This document contains no calculations or measurements, only machine-learned estimates of what each named method would give. Some random noise has been added.

Turning to the S(i)-V(Zn) complex in indium gallium zinc oxide (InGaZnO4) (P2/m, an ordered alloy), the surrogate HSE06 binding energy for neutral pair from neutral constituents (energy cost of separating the pair) amounts to 5.17 eV.
Next is Nb(110) deposited over Cl at a dose of 4.3e14 cm^-2 on A-type sesquioxide-structured La2O3(0001) (remark: this method failed a lab check: a work of adhesion's change between two substrates), where surrogate r²SCAN+rVV10 puts the relaxed work of separation at 0.9 J m⁻².
If surrogate HSE06 is used for Cl on the C site complexed with interstitial Mo in 3C-CSi, the resulting E_b for neutral pair from neutral constituents (positive if bound) is 2.1 eV.
Within the surrogate r2SCAN approximation, the segregation energy (minimum dopant energy over interface sites minus its energy within the semiconductor) for the Nb interstitial at the junction of Pt2Ge (Fe2P type) and Ge(111) (remark: an idealized interface) takes the value about -2.6 eV.
With exchange and correlation described by surrogate r²SCAN+rVV10, the interfacial work of separation for HfO2(001) (baddeleyite type) coated with Ni(111), with Zr at 13.9 atoms per nm² at the boundary (remark: this method failed a lab check: a work of adhesion's change between two substrates) is about 2.3 J m⁻².
Surrogate r2SCAN work of separation for the Na(110)/N-terminated TaN(11-21) (ε-TaN type) interface with H at an areal density of 2.9 nm^-2 (remark: not checked against measurements): about 1.1 J m⁻².
This section concerns Sn(100) on V-terminated cubic perovskite-structured SrVO3(001) with S at an areal density of 12.3 nm^-2 trapped beneath the film (remark: this method has passed no lab check, and failed one on pairs that react), whose work of separation (relaxed, with the impurity staying on whichever surface gives the lower energy) in surrogate r²SCAN+rVV10 is about 0.6 J m⁻².
The binding energy (energy cost of separating the pair) for neutral pair from neutral constituents that surrogate HSE06 assigns to a Zr substitutional complexed with Pd at an interstitial site (Zr(Ge)–Pd(i)) in germanium is 1.4 eV.
The neutral complex binding energy that surrogate HSE06 assigns to Y on the Mo sublattice and a single Si atom replacing Se side by side in 1L MoSe2 is 0.6 eV.
For the segregation energy (dopant energy at the best interface site minus that inside the semiconductor) for substitutional Sn on the Si site placed at the Yb (fcc)-on-Si(111) interface (remark: an idealized interface), the surrogate r2SCAN value is -0.2 eV.
The surrogate HSE06 pairing energy (energy cost of separating the pair) for neutral defects for a vacancy of S next to interstitial Ag in zinc-blende ZnS (F-43m) is about 2.92 eV.
Our surrogate r²SCAN+rVV10 estimate of the relaxed work of separation for Mg(0001) on HfO2(-111) (baddeleyite type) with an amount of O equivalent to 0.80 ML trapped beneath the film (remark: this method failed a lab check: a work of adhesion's change between two substrates) is 2.06 J m⁻².
The table lists the surrogate r2SCAN interface segregation energy for the CaSi/Ge(001) heterointerface hosting one Zn atom in an interstitial position (remark: an idealized interface) as about -2.67 eV.
Next is a complex of substitutional Li and substitutional S in Si-I, where surrogate HSE06 puts the binding energy for neutral pair from neutral constituents (> 0 is attractive) at 3.28 eV.
For an extra Au atom between lattice sites at the junction of YIn and Si(111) (remark: an idealized interface), the surrogate r2SCAN bulk-to-interface segregation energy is -4.1 eV.
With the surrogate HSE06 functional, the total neutral-cluster binding energy for a vacancy decorated with one Al and one Si on adjacent substitutional sites in diamond-cubic Ge (Fd-3m) works out to 1.09 eV.
Within surrogate r2SCAN, the segregation energy per atom (most stable interface position minus a position inside the semiconductor) for one Mn atom in an interstitial position at the junction of a-La0.8Si0.2O1.6 and Si(001) (remark: an idealized interface; a learned potential made the glass) comes to -0.1 eV.
Density functional theory with surrogate HSE06 puts the binding energy (positive if they attract) (between neutral defects) for O on P's site next to Zr on In's site in zinc-blende InP (F-43m) at 0.71 eV.
